Estimates, from a fitted model

For each compound: ML-estimated energy gap [electronvolts]; ML-estimated polycrystalline shear modulus [GPa]; ML-estimated melting point [K]
Tl0.476Li0.204Ga0.64Ge0.35S2 = 2.97, 16.6, 1000
Rb2NaFeCl6 = 2.20, 10.6, 780
Mg0.1Ga1.9O3 = 5.08, 79, 1900
Mg2Ge0.21Si0.79 = 0.77, 47.7, 1300
Nb2AgP0.95F0.05S10 = 1.74, 13.4, 930
KFeO3 = 1.16, 19.8, 1000
Gd6SeO12 = 4.18, 65, 2100
Y4MgAs2S10 = 2.05, 29.9, 1400
BaMgSnSe4 = 2.14, 15.3, 1300
CsLu3GeO7 = 5.07, 56, 2100
InAlSe3 = 2.33, 17.1, 1200
Cl2NaNdO3Zn2 = 4.41, 26.2, 1300
Ba3Er2In2As4Se19 = 1.61, 16.2, 1100
SrHo2Se4 = 2.29, 28.8, 1800
GdIn(PO4)2 = 5.42, 49.0, 1600
BaV2Sb4Al2O19 = 2.79, 47.3, 1400
SrSnP2 = 1.39, 22.9, 1200
NaSb(PO3)2 = 3.97, 19.8, 880
Cu2Zn0.08Hg0.92GeS4 = 1.40, 28.7, 1200
Cs2NaYbBr6 = 3.22, 9.1, 1000
CsZn0.18W1.82O6 (space group Fd-3m) = 3.39, 40.0, 1300
NaSmFe0.05V3.95O12 = 2.44, 30.2, 1300
Zr0.99La0.01O2 = 5.47, 92, 2800
RbEr2Co3Te5 = 0.40, 18.9, 1300